FeBi2O4 in Imma by ML-r2SCAN+U → estimated least direct gap slope with log volume 1.50 eV
TiCa2F8 in I-42m by ML-r2SCAN meta-GGA → estimated least direct gap slope with log volume -1.95 eV